Surrogate-model predictions

At the surrogate r2SCAN+rVV10 level, Cmcm Pd3S(001) on Fm-3m TaN(100) shows a work of separation of 2.3 J/m².
According to surrogate r2SCAN+rVV10, an InAs (100)/Ca₄Al₆O₁₃ (100) stack has a work of separation of 0.84 J/m².